| formula | symmetry | case | functional | remark | result |
|---|---|---|---|---|---|
| Ca<sub>2</sub>Mg<sub>4</sub>Bi<sub>3</sub>P<sub>3</sub>O<sub>18</sub> | R32 | - | ML-r²SCAN | - | ionic permittivity 15.3 |
| Na<sub>2</sub>TaBr<sub>6</sub> | P-31c | - | ML-r2SCAN+rVV10 shifted to the HSE06 gap | - | Abbe number 11.1 |
| Sc<sub>4</sub>Co<sub>2</sub>Ir | R-3m | - | ML-r²SCAN | - | resistivity times mean free path along worst axis 31.7 ×10⁻¹⁶ Ω m² |
| cesium hexachlorostannate(IV) | Fm-3m | - | ML-r2SCAN+rVV10 | - | cohesive energy 3.32 eV/atom |
| HoTiSn | Pnma | - | ML-r²SCAN | - | daylight through a 10 nm film 26.6 % |
| ThCo<sub>2</sub>Ga<sub>3</sub> | P6/mmm | - | ML-r²SCAN | - | states at the Fermi level 0.511 per eV per atom |
| SrCaZn<sub>2</sub>Cl<sub>8</sub> | I-4 | - | ML-r²SCAN | - | elastic constant (C33) 55 GPa |
| amorphous Zn60Te24In16 oxide | - | - | ML-r2SCAN+rVV10 | a learned potential made the glass | mean bond length 2.011 Å |
| Ba<sub>2</sub>CaCd<sub>3</sub>S<sub>6</sub> | I-42d | T = 300 K | ML-r2SCAN+rVV10 | - | median lifetime (heat carriers) 10.4 ps |
| HfZrNi<sub>2</sub>Cu<sub>2</sub>Au<sub>2</sub> | P-4m2 | - | ML-r²SCAN | - | interband ε2 (1 eV) 28.1 |
| Sr<sub>3</sub>AlSb<sub>3</sub> | Cmce | Si<sub>Al</sub> center, in the growth limit that most favours this defect | ML-r2SCAN+rVV10 with HSE06 band edges | further charges may be stable | formation energy with Fermi level at valence band top (charge +1) 0.09 eV |
| Sc3PS6 | R-3 | - | ML-r²SCAN | - | distance to the next valence band 0.417 eV |